Machine-learning estimates, not calculations

At the ML-predicted r2SCAN+rVV10 level, cubic CoSi2 (111)/orthorhombic Hf3AlN (001) shows an ideal work of separation of 3.18 J/m2. According to ML-predicted r2SCAN+rVV10, P63/mmc Ti2AlC(0001) on R-3m MoB2(10-14) has an ideal work of separation of 4.89 J/m2. According to ML-predicted r2SCAN+rVV10, cubic ZrN (100)/hexagonal Hf (0001) has an ideal work of separation of 3.04 J/m2. According to ML-predicted r2SCAN+rVV10, L12 NbIr3 (110)/trigonal MgO2H2 (0001) (remark: this method failed a lab check: work of separation) has an ideal work of separation of 0.82 J/m2. According to ML-predicted r2SCAN+rVV10, cubic ScAl3 (100)/cubic LaSn3 (100) has an ideal work of separation of 1.96 J/m2. According to ML-predicted r2SCAN+rVV10, anti-ThCr2Si2-type Gd2BiO2 (103)/fluorite-type PtIn2 (111) has an ideal work of separation of 0.96 J/m2. According to ML-predicted r2SCAN+rVV10, the interface between Be (0001) and W2B (101) (CuAl2 structure) (remark: this method has passed no lab check, and failed one on pairs that react) has an ideal work of separation of 4.57 J/m2. At the ML-predicted r2SCAN+rVV10 level, the interface between Au (111) and NbSi2 (0001) (C40 structure) (remark: this method has passed no lab check, and failed one on pairs that react) shows an ideal work of separation of 2.68 J/m2. According to ML-predicted r2SCAN+rVV10, PbFCl-type BaHBr (001)/trigonal ZrS2 (0001) has an ideal work of separation of 0.26 J/m2. According to ML-predicted r2SCAN+rVV10, orthorhombic NbB (001)/monoclinic TaAs2 (10-1) has an ideal work of separation of 2.68 J/m2. At the ML-predicted r2SCAN+rVV10 level, P63/mmc Mg(0001) on P4/nmm PrSF(001) (remark: this method failed a lab check: work of separation) shows an ideal work of separation of 0.68 J/m2. At the ML-predicted r2SCAN+rVV10 level, CsCl-type HoHg (100)/bcc K (100) shows an ideal work of separation of 0.98 J/m2. At the ML-predicted r2SCAN+rVV10 level, rutile IrO2 (100)/orthorhombic Ir2Si (100) shows an ideal work of separation of 2.99 J/m2. At the ML-predicted r2SCAN+rVV10 level, α-Ta (100)/L12 NbRh3 (111) shows an ideal work of separation of 4.86 J/m2. At the ML-predicted r2SCAN+rVV10 level, tetragonal CoPt (001)/AuCu3-type TmIn3 (110) shows an ideal work of separation of 3.27 J/m2. At the ML-predicted r2SCAN+rVV10 level, cubic Laves phase YPt2 (111)/D022 NbGa3 (101) shows an ideal work of separation of 3.28 J/m2. According to ML-predicted r2SCAN+rVV10, cubic TiRu (110)/cubic Mg3NF3 (100) (remark: this method failed a lab check: work of separation) has an ideal work of separation of 1.74 J/m2. At the ML-predicted r2SCAN+rVV10 level, cubic Laves phase YPt2 (111)/cubic SiC2N4 (111) (remark: this method failed a lab check: work of separation) shows an ideal work of separation of 1.91 J/m2. At the ML-predicted r2SCAN+rVV10 level, monoclinic TiO (201)/L12 NbRh3 (100) shows an ideal work of separation of 3.59 J/m2. At the ML-predicted r2SCAN+rVV10 level, tetragonal Pd4S (100)/cubic GaAs (110) (remark: this method failed a lab check: work of separation) shows an ideal work of separation of 2.05 J/m2. At the ML-predicted r2SCAN+rVV10 level, cubic Ir3Ge7 (110)/tetragonal LaCuOSe (100) (remark: this method failed a lab check: work of separation) shows an ideal work of separation of 1.26 J/m2. According to ML-predicted r2SCAN+rVV10, Al3Sc(111) on Si2N2O(010) (sinoite structure) (remark: this method failed its lab check) has an ideal work of separation of 2.08 J/m2. According to ML-predicted r2SCAN+rVV10, cubic CoGa (110)/rhombohedral Ni3Se2 (10-11) has an ideal work of separation of 1.98 J/m2. At the ML-predicted r2SCAN+rVV10 level, orthorhombic KCuO2 (110)/orthorhombic TlF (001) shows an ideal work of separation of 0.42 J/m2.